Machine-learning estimates, not calculations

Ga substituting for Si next to P on the Si site in Si-I was studied in ML-predicted HSE06, where its stabilization energy of the pair in Ga_Si(-1) + P_Si(+1) → Ga_Si–P_Si(0) equals 0.78 eV.

Within estimated HSE06, interstitial Mn beside C in place of one O atom in β-Ga2O3 (space group C2/m) is found to have a charge-neutral pair binding energy of 1.58 eV.

Within surrogate HSE06, W on Zr's site next to interstitial N in monoclinic ZrO2 is found to have a binding energy (positive if they attract) (W_Zr(+1) + N_i(-1) → W_Zr–N_i(0)) of 1.22 eV.

Within surrogate HSE06, a complex of copper on the aluminum site and an oxygen atom at an interstitial site in α-Al2O3 (space group R-3c) is found to have a charge-neutral pair binding energy of 1.18 eV.